Estimates only: a machine-learned model predicted what each named method would give, and no value below is a calculation or measurement. Some random noise has been added.

Based on estimated r2SCAN, the interfacial work of separation for the Ir(001)/lithium niobate-type LiTaO3(10-10) junction incorporating Al impurities at 1.1e15 cm⁻² (remark: not checked against measurements) is estimated at 1.48 J/m2.
Here the work of separation after relaxation for the RuAl(110)/rhombohedral MoB2-type MoB2(10-14) junction incorporating 7.5 atoms of F per square nanometre (remark: this method has passed no lab check, and failed one on pairs that react) is given by estimated r2SCAN+rVV10 as 1.41 J/m2.
Going by estimated r2SCAN+rVV10, the relaxed separation work (lower of the values for leaving the impurity on the film or on the substrate) for Na(110) in contact with B-ended aluminium diboride-type ZrB2(0001) across an interface containing 1.0e15 N atoms per square centimetre (remark: this method has passed no lab check, and failed one on pairs that react) should be about 1.37 J/m².
Within estimated r2SCAN+rVV10, the relaxed film-substrate work of separation for AgMg(110) on W2B(101) (CuAl2 structure) with 8.2 atoms of Cl per square nanometre trapped beneath the film (remark: this method has passed no lab check, and failed one on pairs that react) comes to 0.9 J/m².
If you need the interfacial work of separation for CoSi2(111) (fluorite structure) coated with Bi(0001), with F at a dose of 8.2e14 cm^-2 at the boundary (remark: this method has passed no lab check, and failed one on pairs that react), estimated r2SCAN+rVV10 gives 0.43 J/m2.
The predicted interfacial work of separation (both surfaces relaxed, impurity retained by the one that binds it more strongly) for CuPd(110) in contact with PbF2(111) (fluorite structure) across an interface containing 9.2e14 B atoms per square centimetre (remark: not checked against measurements), using estimated r2SCAN, is 0.4 J/m2.
System: the Na(110)/B-ended ZrB2(0001) (aluminium diboride structure) boundary decorated with B at 3.8 atoms per nm² (remark: not checked against measurements); functional: estimated r2SCAN; relaxed separation work: 1.1 J/m².
With exchange and correlation described by estimated r2SCAN+rVV10, the work of separation for the In(101)-on-B-ended aluminium diboride-type MgB2(0001) interface carrying 6.8 atoms/nm² of Zr (remark: this method has passed no lab check, and failed one on pairs that react) is 2.81 J/m².
Using estimated r2SCAN+rVV10, we find that the relaxed work of adhesion for a layer of Cu(001) on a substrate of WC-ended ζ-Fe2N-type W2C(110) with B at 10.0 atoms per nm² sandwiched between them (remark: this method has passed no lab check, and failed one on pairs that react) is 2.60 J/m2.
